Machine-learning estimates for materials that may not exist

CaZn2As2 (space group Pnma), Ca vacancy, in the growth that favours it most | ML-r2SCAN with HSE06 band edges (remark: further charges may be stable) | formation energy at the VBM for charge state 0: 0.66 eV
monoclinic caesium carbonate (space group No. 15), interstitial copper, optimal growth conditions for forming the defect | ML-r2SCAN with HSE06 band edges (remark: further charges may be stable) | formation energy at the VBM for charge state 0: 3.09 eV
rhombohedral ordered Mg0.5Cd0.5Te (space group No. 160), substitutional germanium on the magnesium site, optimal growth conditions for forming the defect | ML-r2SCAN+rVV10 with HSE06 band edges (remark: further charges may be stable) | formation energy at the VBM for charge state 0: 1.12 eV
rhombohedral Ba3MgPtO6 (space group No. 167), magnesium vacancy, optimal growth conditions for forming the defect | ML-r2SCAN with HSE06 band edges (remark: further charges may be stable) | formation energy at the VBM for charge state 0: 2.23 eV
tetragonal RbAg2VO4 (space group No. 121), vanadium antisite on the silver site, optimal growth conditions for forming the defect | ML-r2SCAN with HSE06 band edges (remark: further charges may be stable) | formation energy at the VBM for charge state 0: 3.68 eV
orthorhombic elemental phosphorus (space group No. 64), substitutional oxygen dopant, optimal growth conditions for forming the defect | ML-r2SCAN+rVV10 with HSE06 band edges (remark: further charges may be stable) | formation energy at the VBM for charge state 0: 2.12 eV
tetragonal Ra4CuSi4Au7S16 (space group No. 121), substitutional aluminum on the silicon site, optimal growth conditions for forming the defect | ML-r2SCAN+rVV10 with HSE06 band edges (remark: further charges may be stable) | formation energy at the VBM for charge state 0: 0.72 eV
monoclinic lithium pertechnetate (space group No. 14), technetium antisite on the lithium site, optimal growth conditions for forming the defect | ML-r2SCAN with HSE06 band edges (remark: further charges may be stable) | formation energy at the VBM for charge state 0: 2.97 eV
orthorhombic Ca3SiO (space group No. 74), substitutional phosphorus on the silicon site, optimal growth conditions for forming the defect | ML-r2SCAN with HSE06 band edges (remark: further charges may be stable) | formation energy at the VBM for charge state 0: 0.72 eV
tetragonal NaBiGeS4 (space group No. 126), germanium vacancy, optimal growth conditions for forming the defect | ML-r2SCAN with HSE06 band edges (remark: further charges may be stable) | formation energy at the VBM for charge state 0: 1.74 eV
trigonal ordered Mg0.2Zn0.8Se (space group No. 156), substitutional nitrogen on the selenium site, optimal growth conditions for forming the defect | ML-r2SCAN with HSE06 band edges (remark: further charges may be stable) | formation energy at the VBM for charge state 0: 2.59 eV
RbZn2(HPO4)(PO4) (space group P-1), N on O's site, in the growth that favours it most | ML-r2SCAN with HSE06 band edges (remark: further charges may be stable) | formation energy at the VBM for charge state 0: 3.54 eV
triclinic NaAmP2S6 (space group No. 2), phosphorus vacancy, optimal growth conditions for forming the defect | ML-r2SCAN+rVV10 with HSE06 band edges (remark: further charges may be stable) | formation energy at the VBM for charge state 0: 1.93 eV
PtSi3As2 (space group P1), C on As's site, in the growth that favours it most | ML-r2SCAN with HSE06 band edges (remark: further charges may be stable) | formation energy at the VBM for charge state 0: 2.47 eV
ZrSiO4 (space group I41/amd), N on O's site, in the growth that favours it most | ML-r2SCAN with HSE06 band edges (remark: further charges may be stable) | formation energy at the VBM for charge state 0: 2.31 eV
monoclinic Sr2Tl2O5 (space group No. 12), substitutional nitrogen on the oxygen site, optimal growth conditions for forming the defect | ML-r2SCAN with HSE06 band edges (remark: further charges may be stable) | formation energy at the VBM for charge state 0: 4.20 eV
hexagonal SrB2P2 (space group No. 194), substitutional nitrogen on the phosphorus site, optimal growth conditions for forming the defect | ML-r2SCAN+rVV10 with HSE06 band edges (remark: further charges may be stable) | formation energy at the VBM for charge state 0: 2.24 eV
SrGa2Te4 (space group P4/nbm), Tm on Sr's site, in the growth that favours it most | ML-r2SCAN+rVV10 with HSE06 band edges (remark: further charges may be stable) | formation energy at the VBM for charge state 0: 1.32 eV
rhombohedral Ba7Ti(BO3)6 (space group No. 148), boron vacancy, optimal growth conditions for forming the defect | ML-r2SCAN with HSE06 band edges (remark: further charges may be stable) | formation energy at the VBM for charge state 0: 2.78 eV
monoclinic zinc metaborate (space group No. 15), substitutional fluorine on the oxygen site, optimal growth conditions for forming the defect | ML-r2SCAN with HSE06 band edges (remark: further charges may be stable) | formation energy at the VBM for charge state 0: 2.82 eV
monoclinic Ca2VN3 (space group No. 15), substitutional cobalt on the calcium site, optimal growth conditions for forming the defect | ML-r2SCAN with HSE06 band edges (remark: further charges may be stable) | formation energy at the VBM for charge state 0: 1.85 eV
YVO4 (space group Cmcm), Co on Y's site, in the growth that favours it most | ML-r2SCAN with HSE06 band edges (remark: further charges may be stable) | formation energy at the VBM for charge state 0: 1.16 eV
tetragonal Cd3BeTe4 (space group No. 121), substitutional fluorine on the tellurium site, optimal growth conditions for forming the defect | ML-r2SCAN+rVV10 with HSE06 band edges (remark: further charges may be stable) | formation energy at the VBM for charge state 0: 2.77 eV
orthorhombic Ag2HgSiO4 (space group No. 31), oxygen antisite on the silicon site, optimal growth conditions for forming the defect | ML-r2SCAN with HSE06 band edges (remark: further charges may be stable) | formation energy at the VBM for charge state 0: 4.42 eV